Estimated by a model fitted to DFT

ML-estimated r2SCAN+rVV10 gives orthorhombic P (010) on cubic SiC<sub>2</sub>N<sub>4</sub> (110) a work of separation of 0.2 J/m².

ML-estimated r2SCAN+rVV10 gives Zr(0001) on Li-ended LiAlO2(101) (γ-LiAlO2 structure) (remark: this method failed a lab check: a work of adhesion's change between two substrates) a work of separation of 1.2 J/m².

ML-estimated r2SCAN+rVV10 gives monoclinic Ca<sub>3</sub>WO<sub>6</sub> (10-1) on monoclinic Ba<sub>2</sub>TiO<sub>4</sub> (001) a work of separation of 1.3 J/m².

ML-estimated r2SCAN+rVV10 predicts that tetragonal WSi<sub>2</sub> (001) on tetragonal In (110) has a work of separation of 1.6 J/m².

ML-estimated r2SCAN+rVV10 predicts that Ba (110) in contact with C-terminated W<sub>2</sub>C (110) (remark: this method has passed no lab check, and failed one on pairs that react) has a work of separation of 2.2 J/m².

ML-estimated r2SCAN+rVV10 predicts that orthorhombic Cu<sub>2</sub>SnTe<sub>3</sub> (121) on hexagonal WN (0001) has a work of separation of 2.4 J/m².

ML-estimated r2SCAN+rVV10 predicts that P63/mmc Ru(10-10) on P-31m CaSb2O6(10-12) (remark: this method failed a lab check: work of separation) has a work of separation of 1.9 J/m².

ML-estimated r2SCAN+rVV10 predicts that tetragonal CoF<sub>2</sub> (100) on cubic CdTe (100) has a work of separation of 0.4 J/m².